Crystal & Space group & System & Functional & Remark & Result \\
\hline
Sn₄CdSe₅ & I4̄ & - & ML-r²SCAN+rVV10 & without LO-TO splitting & highest zone-center phonon frequency 178 cm-1 \\
Bi₄V₂O₁₁ & P1̄ & vanadium monovacancy (v_V) & ML-r²SCAN with HSE06 band edges & further charges may be stable & transition level above valence band (+1/0) 0.75 eV \\